{"formula": "Hf5Ru2In4", "sg": "Pbam", "case": "(041) surface", "xc": "ML-DFT (r2SCAN)", "work function [eV]": 4.20}
{"formula": "a-ZrO2/Zr3Cd interface", "xc": "ML-DFT (r2SCAN)", "remark": "a learned potential made the glass; this method failed a lab check", "effective metal work function [eV]": 3.69}